Values estimated by a neural network for possibly hypothetical materials (not first-principles results).

## amorphous La35Si34Ti31 oxide
ML-r2SCAN meta-GGA results
remark: a learned potential made the glass
formation energy per atom: -3.28 eV per atom

## a-Ga0.07Ge0.32S0.61
ML-r2SCAN+D3 results
remark: a learned potential made the glass
formation energy per atom: -0.33 eV per atom

## amorphous Ge14Te86
ML-r2SCAN+D3 results
remark: a learned potential made the glass
formation energy per atom: 0.09 eV per atom

## a-SiYTiOxNy (Si:Y:Ti = 56:24:20, O:N = 65:35)
ML-r2SCAN meta-GGA results
remark: a learned potential made the glass
formation energy per atom: -2.48 eV per atom

## a-Al0.42La0.32Si0.26O1.63
ML-r2SCAN meta-GGA results
remark: a learned potential made the glass
formation energy per atom: -3.31 eV per atom

## amorphous Ge46Ga16S38
ML-r2SCAN+D3 results
remark: a learned potential made the glass
formation energy per atom: -0.24 eV per atom

## a-Si0.46Y0.32Mg0.22O1.62
ML-r2SCAN meta-GGA results
remark: a learned potential made the glass
formation energy per atom: -3.23 eV per atom

## a-Ge0.15Si0.21Se0.64
ML-r2SCAN+D3 results
remark: a learned potential made the glass
formation energy per atom: -0.30 eV per atom

## a-Ge0.06As0.37Te0.46Se0.11
ML-r2SCAN+D3 results
remark: a learned potential made the glass
formation energy per atom: 0.09 eV per atom

## amorphous Ta67Al22Si11 oxide
ML-r2SCAN meta-GGA results
remark: a learned potential made the glass
formation energy per atom: -2.96 eV per atom

## a-SiLaScOxNy (Si:La:Sc = 76:15:9, O:N = 67:33)
ML-r2SCAN meta-GGA results
remark: a learned potential made the glass
formation energy per atom: -2.43 eV per atom

## a-Al0.15As0.19Te0.56Se0.1
ML-r2SCAN+D3 results
remark: a learned potential made the glass
formation energy per atom: -0.11 eV per atom